WB on 6H-SiC(000-1) was studied in ML-r²SCAN with HSE06 band edges (remark: this method failed a lab check), where its electron barrier equals 0.99 eV.

Within ML-r²SCAN with HSE06 band edges, the interface between Sc3Si5 and diamond (110) (remark: this method failed a lab check) is found to have an electron barrier of 4.29 eV.

VRh on O-terminated diamond(001) was studied in ML-r²SCAN with HSE06 band edges (remark: this method failed a lab check), where its electron barrier equals 3.06 eV.

the interface between PtGa2 and N-terminated diamond (001) was studied in ML-r²SCAN with HSE06 band edges (remark: this method failed a lab check), where its electron barrier equals 3.43 eV.